At the ML-r²SCAN+U level, SrCaMnF6 [P312] (remark: without LO-TO splitting) shows a highest zone-center phonon of 426 cm⁻¹. According to ML-DFT (r2SCAN), NbCa3LiO6 [R-3c] (remark: without LO-TO splitting) has a highest zone-center phonon of 770 cm⁻¹. At the ML-DFT (r2SCAN) level, Os3SnSc16I16 [P-6] (remark: without LO-TO splitting) shows a highest zone-center phonon of 279 cm⁻¹. At the ML-r²SCAN+rVV10 level, ordered BaSe0.25S0.75 [Cmmm] (remark: without LO-TO splitting) shows a highest zone-center phonon of 208 cm⁻¹. At the ML-r²SCAN+U level, InNiBaO4 [R3] (remark: without LO-TO splitting) shows a highest zone-center phonon of 613 cm⁻¹. At the ML-PBE0 level, ordered Hf0.5Ti0.5O2 [I4_1/amd] (remark: without LO-TO splitting) shows a highest zone-center phonon of 891 cm⁻¹. According to ML-hybrid DFT (HSE06), BiLu2PrO6 [P2_1/m] (remark: without LO-TO splitting) has a highest zone-center phonon of 633 cm⁻¹. At the ML-DFT (r2SCAN) level, AgV2O6 [P-1] (remark: without LO-TO splitting) shows a highest zone-center phonon of 886 cm⁻¹. According to ML-r²SCAN+rVV10, Y2TeSeS [C2/m] (remark: without LO-TO splitting) has a highest zone-center phonon of 299 cm⁻¹. According to ML-DFT (r2SCAN), FeSe [P4_2/m] (remark: without LO-TO splitting) has a highest zone-center phonon of 275 cm⁻¹. At the ML-DFT (r2SCAN) level, NiCoB [Ima2] (remark: without LO-TO splitting) shows a highest zone-center phonon of 599 cm⁻¹. According to ML-hybrid DFT (HSE06), TaCaO2N [C2] (remark: without LO-TO splitting) has a highest zone-center phonon of 974 cm⁻¹. According to ML-DFT (r2SCAN), Li2Si2AgBPd6 [P-42m] (remark: without LO-TO splitting) has a highest zone-center phonon of 537 cm⁻¹. According to ML-DFT (r2SCAN), Fe2Hg4Pb2Se2O15 [P-1] (remark: without LO-TO splitting) has a highest zone-center phonon of 797 cm⁻¹. According to ML-DFT (r2SCAN), Bi12OsO20 [I23] (remark: without LO-TO splitting) has a highest zone-center phonon of 672 cm⁻¹. According to ML-DFT (r2SCAN), C3H5N [P-3m1] (remark: without LO-TO splitting) has a highest zone-center phonon of 3304 cm⁻¹.